These calculated values have been blurred a little, so none is exact

compound & space group & system & functional & remark & E(0/2−) - E_VBM [eV] \\
\hline
monoclinic HfO2 & P21/c & interstitial F next to interstitial H & approximate HSE06 & F_i–H_i can rearrange into a lower defect & 4.4 \\